The following values are all machine-learning estimates of the named functional's results, rather than calculations or measurements. Some random noise has been added.

ML-estimated r2SCAN puts the segregation energy (final minus initial energy as the dopant leaves the semiconductor interior for the best interface site) for a single N atom replacing Si at the junction of Ti5Si3 (Mn5Si3 type) and SiGe(001) (remark: an idealized interface) at about -4.62 eV.
Using ML-estimated r2SCAN, we find that the best-site segregation energy (interface minus semiconductor interior) for the BaGe6 (relaxed from COD 4341768)/Si(001) interface with a single Nb interstitial (remark: an idealized interface) is -1.7 eV.
This section concerns Mg on a host lattice site at the interface of Si(110) with an overlayer of BaGe6 (remark: an idealized interface), whose segregation energy (final minus initial energy as the dopant leaves the semiconductor interior for the best interface site) in ML-estimated r2SCAN is -2.4 eV.
Modelling Se on a host lattice site at the interface between K and Si(111) (remark: an idealized interface) with ML-estimated r2SCAN, one finds that the bulk-to-interface segregation energy is -3.22 eV.
ML-estimated r2SCAN predicts the bulk-to-interface transfer energy (dopant energy at the best interface site minus that in the semiconductor) for a single Sn atom replacing Si where amorphous ScTaO4 meets SiGe(001) (remark: an idealized interface; a learned potential made the glass) to be -0.03 eV.
Here the minimum segregation energy (interface minus semiconductor interior, at the most favourable site) for Ga on a host lattice site at the Si(110) face beneath a layer of ScSn2 (remark: an idealized interface) is given by ML-estimated r2SCAN as -1.05 eV.
ML-estimated r2SCAN | Ru at an interstitial site at the junction of Ta2Ni and Si(001) (remark: an idealized interface) | solute segregation energy (energy with the dopant at its preferred interface site less that with it in the semiconductor) | -2.2 eV
The short answer is that the ML-estimated r2SCAN segregation energy (energy change on moving the dopant from inside the semiconductor to its most stable interface site) for Y3Si5 on SiGe(110) with the O_i defect at the interface (remark: an idealized interface) is -1.1 eV.
In the ML-estimated r2SCAN description of the Li_i defect at the interface that Ge(111) forms with W (remark: an idealized interface), the solute segregation energy (energy with the dopant at its preferred interface site less that with it in the semiconductor) is about -0.61 eV.
In ML-estimated r2SCAN, the bulk-to-interface segregation energy associated with the Mn_i defect at the plane of contact between PtSn4 and Si(110) (remark: an idealized interface) is -1.2 eV.
We consider Bi at a site normally held by Si sitting between the AuGa (relaxed from COD 9008926) film and the SiGe(001) surface (remark: an idealized interface), for which the ML-estimated r2SCAN segregation energy (negative when the best interface site is more stable than a site inside the semiconductor) is -1.43 eV.
Going by ML-estimated r2SCAN, the solute segregation energy (energy with the dopant at its preferred interface site less that with it in the semiconductor) for Ga on a host lattice site at an interface site in the Ru2Si/SiGe(110) stack (remark: an idealized interface) should be -0.7 eV.
In ML-estimated r2SCAN, the segregation energy (negative when the best interface site is more stable than a site inside the semiconductor) associated with the amorphous Al0.6Hf0.4O1.7/SiGe(001) heterointerface hosting substitutional Bi (remark: an idealized interface; a learned potential made the glass) is -0.6 eV.
The table lists the ML-estimated r2SCAN segregation energy per atom (most stable interface position minus a position inside the semiconductor) for one Mg atom in place of a host Si atom at the interface that Si(001) forms with ZrNi3 (remark: an idealized interface) as -2.6 eV.
If you need the segregation energy (energy change on moving the dopant from inside the semiconductor to its most stable interface site) for S on the Si sublattice sitting between the Ti2AlN film and the Si(110) surface (remark: an idealized interface), ML-estimated r2SCAN gives -2.94 eV.
